{"formula": "indium aluminum antimonide (InAlSb2)", "sg": "P-4m2", "case": "palladium-on-indium substitution (Pd(In)), growth conditions most conducive to defect formation", "xc": "ML-r²SCAN+rVV10 with HSE06 band edges", "remark": "further charges may be stable", "ΔH_f (E_F = E_VBM + E_g/2) [eV]": 2.1}
{"formula": "YAuOSe", "sg": "P4/nmm", "case": "interstitial Cl", "xc": "an ML model of the study of a defect (r²SCAN, against HSE06's band edges)", "remark": "further charges may be stable", "defect formation energy E_f (E_F at midgap, most favorable chemical potentials) [eV]": 3.0}
{"formula": "Cu4SiP8", "sg": "I41/a", "case": "C on P's site, in the growth that favours it most", "xc": "ML-r²SCAN with HSE06 band edges", "remark": "further charges may be stable", "ΔH_f (E_F = E_VBM + E_g/2) [eV]": 1.7}
{"formula": "YSc3O6", "sg": "P21/m", "case": "interstitial H, in the growth that favours it most", "xc": "ML-r²SCAN with HSE06 band edges", "remark": "further charges may be stable", "ΔH_f (E_F = E_VBM + E_g/2) [eV]": 0.6}
{"formula": "Ag2ZnGeSe4", "sg": "I-4", "case": "Ag on Zn's site, in the growth that favours it most", "xc": "ML-r²SCAN with HSE06 band edges", "remark": "further charges may be stable", "ΔH_f (E_F = E_VBM + E_g/2) [eV]": 0.3}
{"formula": "Sr2ZnSiS5", "sg": "P21", "case": "hydrogen interstitial (H(i)), growth conditions most conducive to defect formation", "xc": "ML-r²SCAN with HSE06 band edges", "remark": "further charges may be stable", "ΔH_f (E_F = E_VBM + E_g/2) [eV]": 1.6}
{"formula": "Be2GeSiP4", "sg": "I-4", "case": "gallium-on-silicon substitution (Ga(Si)), growth conditions most conducive to defect formation", "xc": "ML-r²SCAN with HSE06 band edges", "remark": "further charges may be stable", "ΔH_f (E_F = E_VBM + E_g/2) [eV]": 0.3}
{"formula": "lithium iron niobium oxide (Li4FeNbO6)", "sg": "C2", "case": "sulfur-on-oxygen substitution (S(O)), growth conditions most conducive to defect formation", "xc": "ML-r²SCAN with HSE06 band edges", "remark": "further charges may be stable", "ΔH_f (E_F = E_VBM + E_g/2) [eV]": 1.9}
{"formula": "InMoO4(O2)", "sg": "C2/c", "case": "interstitial In, in the growth that favours it most", "xc": "ML-r²SCAN with HSE06 band edges", "remark": "further charges may be stable", "ΔH_f (E_F = E_VBM + E_g/2) [eV]": 1.3}
{"formula": "magnesium cadmium oxide (MgCdO2)", "sg": "Cm", "case": "fluorine-on-oxygen substitution (F(O)), growth conditions most conducive to defect formation", "xc": "ML-r²SCAN with HSE06 band edges", "remark": "further charges may be stable", "ΔH_f (E_F = E_VBM + E_g/2) [eV]": -0.6}
{"formula": "LiP7", "sg": "I41/acd", "case": "Mg on Li's site", "xc": "an ML model of the study of a defect (r²SCAN, against HSE06's band edges)", "remark": "further charges may be stable", "defect formation energy E_f (E_F at midgap, most favorable chemical potentials) [eV]": 0.6}
{"formula": "strontium niobium oxide (Sr4Nb2O9)", "sg": "P21/c", "case": "oxygen monovacancy (V(O)), growth conditions most conducive to defect formation", "xc": "ML-r²SCAN with HSE06 band edges", "remark": "further charges may be stable", "ΔH_f (E_F = E_VBM + E_g/2) [eV]": -1.4}
{"formula": "ZnH2C4O4", "sg": "C2/c", "case": "selenium-on-oxygen substitution (Se(O))", "xc": "an ML model of the study of a defect (r²SCAN, against HSE06's band edges)", "remark": "further charges may be stable", "defect formation energy E_f (E_F at midgap, most favorable chemical potentials) [eV]": 0.9}
{"formula": "indium titanium sulfide (In2TiS5)", "sg": "C2/m", "case": "hydrogen interstitial (H(i)), growth conditions most conducive to defect formation", "xc": "ML-r²SCAN+rVV10 with HSE06 band edges", "remark": "further charges may be stable", "ΔH_f (E_F = E_VBM + E_g/2) [eV]": 0.3}
{"formula": "Cd4OS3", "sg": "Pmn21", "case": "gallium-on-cadmium substitution (Ga(Cd)), growth conditions most conducive to defect formation", "xc": "ML-r²SCAN with HSE06 band edges", "remark": "further charges may be stable", "ΔH_f (E_F = E_VBM + E_g/2) [eV]": -0.1}
{"formula": "zirconia", "sg": "Pbca", "case": "carbon-on-oxygen substitution (C(O)), growth conditions most conducive to defect formation", "xc": "ML-r²SCAN with HSE06 band edges", "remark": "further charges may be stable", "ΔH_f (E_F = E_VBM + E_g/2) [eV]": 3.6}
{"formula": "BaH2C4O4", "sg": "C2/c", "case": "lanthanum-on-barium substitution (La(Ba))", "xc": "an ML model of the study of a defect (r²SCAN, against HSE06's band edges)", "remark": "further charges may be stable", "defect formation energy E_f (E_F at midgap, most favorable chemical potentials) [eV]": 0.6}
{"formula": "Bi2O2Te", "sg": "I4/mmm", "case": "interstitial S", "xc": "an ML model of the study of a defect (r²SCAN, against HSE06's band edges)", "remark": "further charges may be stable", "defect formation energy E_f (E_F at midgap, most favorable chemical potentials) [eV]": 2.1}
{"formula": "calcium magnesium zirconium nitride (Ca4MgZr2N6)", "sg": "Fddd", "case": "silicon-on-nitrogen substitution (Si(N)), growth conditions most conducive to defect formation", "xc": "ML-r²SCAN with HSE06 band edges", "remark": "further charges may be stable", "ΔH_f (E_F = E_VBM + E_g/2) [eV]": 3.8}
{"formula": "magnesium aluminate", "sg": "Fd-3m", "case": "cerium-on-magnesium substitution (Ce(Mg)), growth conditions most conducive to defect formation", "xc": "ML-r²SCAN with HSE06 band edges", "remark": "further charges may be stable", "ΔH_f (E_F = E_VBM + E_g/2) [eV]": 1.7}
{"formula": "La-Au-Bi compound La3Au3Bi4", "sg": "I-43d", "case": "gold self-interstitial (Au(i)), growth conditions most conducive to defect formation", "xc": "ML-r²SCAN+rVV10 with HSE06 band edges", "remark": "further charges may be stable", "ΔH_f (E_F = E_VBM + E_g/2) [eV]": 0.6}
{"formula": "Ga2O3", "sg": "R-3c", "case": "As on O's site, in the growth that favours it most", "xc": "ML-r²SCAN with HSE06 band edges", "remark": "further charges may be stable", "ΔH_f (E_F = E_VBM + E_g/2) [eV]": 4.2}
{"formula": "YThAsO2", "sg": "C2/m", "case": "Ta on Th's site, in the growth that favours it most", "xc": "ML-r²SCAN+rVV10 with HSE06 band edges", "remark": "further charges may be stable", "ΔH_f (E_F = E_VBM + E_g/2) [eV]": 2.2}
{"formula": "TeSe5", "sg": "C2", "case": "bromine-on-selenium substitution (Br(Se)), growth conditions most conducive to defect formation", "xc": "ML-r²SCAN+rVV10 with HSE06 band edges", "remark": "further charges may be stable", "ΔH_f (E_F = E_VBM + E_g/2) [eV]": 1.6}